Neural-network predictions for known or invented materials

We ran ML-r2SCAN meta-GGA on InHf6Sb (#200) and found that its enthalpy of formation is -0.2 eV atom⁻¹.